Estimates for ideal, clean interfaces

{"formula": "YGa₂(0001) [P6/mmm] grown on PrCd(111) [Pm3̄m]", "xc": "ML-r2SCAN+rVV10", "interfacial work of separation [J/m²]": 2.23}
{"formula": "SrZnF₄(001) [I4₁/a] grown on BaMg₂As₂(0001) [P3̄m1]", "xc": "ML-r2SCAN+rVV10", "interfacial work of separation [J/m²]": 0.83}
{"formula": "NbTe₂(201̄) [C2/m] grown on K₂Te(111) [Fm3̄m]", "xc": "ML-r2SCAN+rVV10", "remark": "this method failed a lab check: work of separation", "interfacial work of separation [J/m²]": 0.29}
{"formula": "NiSi₂(111) [Fm3̄m] grown on Ti(101̄0) [P6₃/mmc]", "xc": "ML-r2SCAN+rVV10", "interfacial work of separation [J/m²]": 4.07}